Crystal  Space group  System  Method  Remark  Result
CoPd2In3  P-3m1  -  ML-r²SCAN  -  formation energy from the elements -0.32 eV atom⁻¹
CdRb<sub>2</sub>SiTe<sub>4</sub>  C2  -  ML-r²SCAN  -  r2SCAN electronic dielectric constant 5.31
Sr<sub>0.5</sub>Pb<sub>0.5</sub>Hf<sub>0.75</sub>Sn<sub>0.25</sub>O<sub>3</sub>/Sr<sub>0.5</sub>Pb<sub>0.5</sub>HfO<sub>3</sub> heterojunction, strained to SrSnO<sub>3</sub> (001)  -  -  an ML model of a dielectric-dependent hybrid+SOC  this method failed a lab check  band offset CBM(second layer) − CBM(first layer) 0.00 eV
film of FeAl on c-BN(001)  -  -  ML-r2SCAN with HSE06 band edges  this method failed a lab check  φ<sub>Bn</sub> 2.91 eV
(01-12) KNa<sub>3</sub>Se<sub>2</sub>O<sub>8</sub> surface  R-3m  -  ML-r²SCAN  -  E<sub>vac</sub> − E<sub>VBM</sub> 6.39 eV
Na<sub>2</sub>PtTe<sub>2</sub>O<sub>6</sub>  C2/m  -  ML-r²SCAN  -  hole effective mass 4.8 m_e
GaLaSSe<sub>2</sub>  Pca2<sub>1</sub>  -  ML-DD-RSH-CAM with spin-orbit coupling  -  estimated bandgap 2.36 eV
TiNi on Ge(001)  -  -  ML-r2SCAN with HSE06 band edges  this method failed a lab check  φ<sub>Bn</sub> 0.43 eV
orthorhombic BiVO<sub>4</sub>(010) on OsAl<sub>2</sub>(110)  -  -  ML-r2SCAN+rVV10 with HSE06 band edges  -  band offset VBM(film) − VBM(substrate) -2.96 eV
ZnSi<sub>2</sub>GeTe<sub>8</sub>Pd<sub>4</sub>  P2<sub>1</sub>  Al<sub>Si</sub>  ML-r2SCAN with HSE06 band edges  further charges may be stable  (0/−) acceptor level above the valence band 0.02 eV
(111) Li<sub>3</sub>Rb<sub>2</sub>I<sub>5</sub> surface  C2/m  -  ML-r²SCAN  -  surface formation energy 0.14 J/m2
amorphous SiO2/HfO2 with an oxide layer of 75% Ag and 25% Ga  -  -  ML-r²SCAN  a learned potential made the glass; this method failed a lab check; the HfO2 is largely crystalline  ΔV<sub>T</sub> -0.795 V
NbCsO<sub>2</sub>F<sub>2</sub>  Pc  Cs<sub>F</sub>  ML-HSE06  further charges may be stable  (0/−) acceptor level above the valence band 3.61 eV
(100) LiFrTe surface  P4/nmm  from the bulk band edges  ML-r2SCAN+rVV10  -  E<sub>vac</sub> − E<sub>VBM</sub> 4.01 eV
VRu2B  Cmcm  -  ML-r²SCAN  -  estimated bandgap 0.00 eV
Sn<sub>9</sub>CuIrK<sub>4</sub>  I4mm  -  ML-r2SCAN+rVV10  without LO-TO splitting  highest optical phonon frequency at Γ 213 1/cm
PtOS  Cmce  -  ML-r²SCAN  -  static dielectric constant 11.8
AlZn<sub>2</sub>AgS<sub>4</sub>  I-42m  Li<sub>Zn</sub>, growth conditions giving the lowest defect formation energy  ML-r2SCAN with HSE06 band edges  further charges may be stable  defect formation energy at mid-gap -0.13 eV
Ca<sub>3</sub>GeO(001)/ZrSe<sub>3</sub>(001)  -  -  ML-r2SCAN+rVV10  this method failed a lab check  work of interfacial separation 1.36 J/m2
(20-1) Al<sub>3</sub>Te<sub>2</sub>S surface  Cm  -  ML-r2SCAN+rVV10  -  surface formation energy 0.20 J/m2
Rb<sub>2</sub>S(111)/RuV<sub>2</sub>(010) [Pnnm]  -  -  ML-r2SCAN+rVV10  this method failed a lab check  work of interfacial separation 0.73 J/m2
MgCsSb  P4/nmm  -  ML-r2SCAN+rVV10  -  shear modulus μ 13.2 GPa
glassy Cu<sub>5</sub>La<sub>10</sub>Nb<sub>9</sub>Zr<sub>76</sub>  -  -  ML-r²SCAN  a learned potential made the glass; the modulus is about 15% above a fully relaxed glass's  Young's modulus 55 GPa
1L-BiOBr on a Ta<sub>2</sub>Se electrode  -  -  ML-r2SCAN+rVV10 with HSE06 band edges  this method failed a lab check  φ<sub>Bn</sub> -0.41 eV
amorphous Ta42Y34Ga24 oxide  -  -  ML-r²SCAN  a learned potential made the glass  estimated bandgap energy with band tails included 3.93 eV
Ta4GeTe4  Pbam  neutral Ta vacancy, Ta-rich  ML-r2SCAN+rVV10  -  energy of formation 3.12 eV
Cr4Rh4Pt5  I4/m  -  ML-r²SCAN  -  estimated bandgap 0.00 eV
TaB<sub>2</sub>(0001) on SrZrN<sub>2</sub>(10-14)  -  -  ML-r2SCAN+rVV10 with HSE06 band edges  this method failed a lab check  φ<sub>Bn</sub> -0.18 eV
crystalline V<sub>3</sub>Ru/Al<sub>2</sub>O<sub>3</sub> interface, with 4.5 O/nm² at the interface  -  -  ML-r²SCAN  a learned potential made the glass  unrelaxed W<sub>ad</sub> 2.35 J/m2
amorphous Al49Ba24Si19B8 oxide  -  -  ML-r²SCAN  a learned potential made the glass  DC dielectric constant 8.5
Y2Mg7SnAs8  C2221  C on As's site  ML-HSE06  further charges may be stable  (0/−) acceptor level above the valence band 0.00 eV
Im-3m Nb(110) on Pm-3m KZnF3(100)  -  -  ML-r2SCAN+rVV10 with HSE06 band edges  this method failed a lab check  φ<sub>Bn</sub> 1.93 eV